Estimates, from a fitted model

Table. ML-estimated band gap energy [eV].
SnAl0.08Ga0.92AgS3.5 2.11
SrAgAuGeSe₄ 1.44
Pb₃SeS₅ (Cmc2₁) 1.03
Cs₃Ag₉(PS₄)₄ 2.72
Te0.3Br0.7 (Cmce) 1.89
Li₀.₈Zn₀.₂Ge₁.₉₃Ga₀.₀₇N₃ 3.61
Eu₂MnC₂S₆O 2.43
K₆Ba₃Bi₁₄S₂₇ 1.17
Bi2Cl4O13 4.77
FeSbSe 0.26
PbLu₂Se₄ (Pnma) 1.45
O₃Ca₂S₈ (Cmcm) 2.89
Y₀.₉₆Yb₀.₀₄VO₄ 3.80
Mg₂Te₃O₇.₇S₀.₃ 4.17
SrMgGeSe₄ 2.41
S₀.₉₇Te₀.₀₃ 2.50
Sr2Al2S5 4.13
NaScTe₁.₉Mo₀.₁O₆ 3.79
Li2Sr0.96Ba0.04SiS4 4.31
Na₂SiTeO₆ 4.47
Hg0.8Eu0.2Te 0.72
Mg₂SbN₃ 2.76
NiSbP 0.48
MnB₁₂H₁₀O₂₃.₇₆Se₀.₂₄ 4.13
Hg2NF 2.13
Ca₂CoCuGe₂O₈ 2.82
Zn₂MoBi₀.₁Se₀.₉O₇ 4.14
Fe₀.₁₇Zr₀.₈₅Hf₀.₁₅Se₂ 0.41
Rb₀.₇₅Na₀.₂₅NbTe₃ 0.43
ZnBi₄Pb₂S₉ 1.07
K₂HgSe₂ 2.38
LiSm₂PO₆ 6.29